These calculated values have been blurred a little, so none is exact

approximate HSE06 hybrid DFT gives N on O's site next to Zn on Sn's site in rutile SnO2 (space group P42/mnm) a binding energy Eb (neutral pair from neutral constituents, > 0 is attractive) of 1.57 eV.
approximate HSE06 hybrid DFT gives the yttrium–magnesium complex (Y_Hf–Mg_Hf) in polar orthorhombic hafnium oxide (space group #29) (remark: the host may rearrange around Mg_Hf(+1)) a binding energy Eb (Mg_Hf^{•} + Y_Hf′ -> (Mg_Hf-Y_Hf)^{×}, > 0 is attractive) of 0.64 eV.
approximate HSE06 hybrid DFT gives the germanium–germanium complex (Ge_Ga–Ge_Ga) in GaN (gallium nitride) a binding energy Eb (EF at the VBM, > 0 is attractive) of -0.23 eV.
approximate HSE06 hybrid DFT predicts that the magnesium–lanthanum complex (Mg_Hf–La_Zr) in HfZrO4 (HZO) (space group #7) (an ordered alloy) has a binding energy Eb (La_Zr′ + Mg_Hf′′ -> (La_Zr-Mg_Hf)′′′, > 0 is attractive) of -0.35 eV.
approximate HSE06 hybrid DFT predicts that the vacancy–vacancy complex (Va_O–Va_O) in cubic yttrium oxide has a binding energy Eb (Va_O^{•} + Va_O^{••} -> (Va_O-Va_O)^{•••}, > 0 is attractive) of -0.69 eV.
approximate HSE06 hybrid DFT gives the lanthanum–germanium complex (La_Al–Ge_Al) in sapphire (alumina) a binding energy Eb (Ge_Al^{•} + La_Al^{×} -> (Ge_Al-La_Al)^{•}, > 0 is attractive) of 0.44 eV.
approximate HSE06 hybrid DFT gives the chlorine–aluminum complex (Cl_C–Al_Si) in 4H-silicon carbide a binding energy Eb (Al_Si′ + Cl_C^{•} -> (Al_Si-Cl_C)^{×}, > 0 is attractive) of 1.21 eV.
approximate HSE06 hybrid DFT gives the vacancy–hafnium complex (Va_Al–Hf_Al) in AlN (aluminum nitride) (remark: v_Al can rearrange into a lower defect) a binding energy Eb (Hf_Al^{•} + Va_Al^{×} -> (Hf_Al-Va_Al)^{•}, > 0 is attractive) of 0.24 eV.
approximate HSE06 hybrid DFT predicts that the phosphorus–phosphorus complex (P_Si–P_Si) in Si (silicon) has a binding energy Eb (P_Si^{•} + P_Si^{•} + e⁻ -> (P_Si-P_Si)^{•}, > 0 is attractive) of -0.15 eV.
approximate HSE06 hybrid DFT gives Sn on C's site next to interstitial C in C (space group Fd-3m) (remark: Sn_C–C_i(0) may not be converged) a binding energy Eb (EF at midgap, > 0 is attractive) of 2.01 eV.
approximate HSE06 hybrid DFT gives C on O's site next to F on O's site in monoclinic ZrO2 (space group P21/c) a binding energy Eb (C_O′′ + F_O^{•} -> (C_O-F_O)′, > 0 is attractive) of 0.79 eV.
approximate HSE06 hybrid DFT predicts that Mg on Si's site next to interstitial K in α-quartz SiO2 (space group P3221) (remark: the host may rearrange around Mg_Si–K_i(+1); Mg_Si–K_i(+1) may not be converged; the host may rearrange around Mg_Si(0)) has a binding energy Eb (Mg_Si^{×} + K_i^{•} -> (Mg_Si-K_i)^{•}, > 0 is attractive) of 1.83 eV.
approximate HSE06 hybrid DFT gives the sulfur–beryllium complex (S_P–Be_In) in InP (indium phosphide) a binding energy Eb (Be_In′ + S_P^{•} -> (Be_In-S_P)^{×}, > 0 is attractive) of 0.27 eV.
approximate HSE06 hybrid DFT gives the magnesium–carbon complex (Mg_Si–C_N) in beta-silicon nitride (remark: C_N–Mg_Si can rearrange into a lower defect) a binding energy Eb (EF at the CBM, > 0 is attractive) of -2.07 eV.
approximate HSE06 hybrid DFT predicts that the tin–fluorine complex (Sn_Ga–F_O) in monoclinic gallium oxide has a binding energy Eb (EF at the CBM, > 0 is attractive) of -0.06 eV.
approximate HSE06 hybrid DFT predicts that La on Hf's site next to Si on Hf's site in HfSiO4 (space group I41/amd) (remark: the host may rearrange around Si_Hf(+2)) has a binding energy Eb (EF at the VBM, > 0 is attractive) of 0.41 eV.
approximate HSE06 hybrid DFT gives the tungsten–gallium complex (W_In–Ga_Zn) in InGaZnO4 (IGZO) (space group #10) (an ordered alloy) a binding energy Eb (neutral pair from neutral constituents, > 0 is attractive) of -0.36 eV.
approximate HSE06 hybrid DFT gives Al on La's site next to F on O's site in hexagonal La2O3 (space group P-3m1) (remark: a level of F_O(0) may be missing) a binding energy Eb (neutral pair from neutral constituents, > 0 is attractive) of 1.1 eV.
approximate HSE06 hybrid DFT predicts that the vacancy–nitrogen complex (Va_Al–N_O) in rhombohedral perovskite lanthanum aluminate (remark: the host may rearrange around v_Al(-1)) has a binding energy Eb (N_O^{•••} + Va_Al′ -> (N_O-Va_Al)^{••}, > 0 is attractive) of 5.46 eV.
approximate HSE06 hybrid DFT predicts that C on N's site next to Si on B's site in BN (space group F-43m) has a binding energy Eb (neutral pair from neutral constituents, > 0 is attractive) of 5.48 eV.
approximate HSE06 hybrid DFT gives a vacancy of Ga next to interstitial H in zinc-blende GaP (space group F-43m) (remark: v_Ga can rearrange into a lower defect) a binding energy Eb (Va_Ga′′ + H_i^{•} -> (Va_Ga-H_i)′, > 0 is attractive) of 2.2 eV.
approximate HSE06 hybrid DFT predicts that the sodium–gallium complex (Na_Cd–Ga_Cd) in CdTe (cadmium telluride) has a binding energy Eb (neutral pair from neutral constituents, > 0 is attractive) of 1.96 eV.
approximate HSE06 hybrid DFT gives the vacancy–fluorine complex (Va_O–F_O) in cubic scandium oxide a binding energy Eb (F_O^{•} + Va_O^{••} -> (F_O-Va_O)^{•••}, > 0 is attractive) of -0.38 eV.